Crystal & Space group & Functional & Predicted energy gap [eV] \\
\hline
AgLaTe2 & P3m1 & ML-r2SCAN+rVV10 & 1.60 \\
WMnLaSrO6 & I-4 & ML-r²SCAN & 0.51 \\
Pt14Ni20Cu5Cr & I4/mmm & ML-PBEsol & 0.00 \\
RuGd2B6 & Pbam & ML-r²SCAN & 0.00 \\
AlPdTeS & I212121 & ML-r²SCAN & 0.00 \\
SnCoBi2O6 & P21/c & ML-r2SCAN+U & 2.92 \\
Ga2ZnMn2Sr & P1 & ML-r²SCAN & 0.00 \\
FeHf24Ge15 & P2/m & ML-r²SCAN & 0.00 \\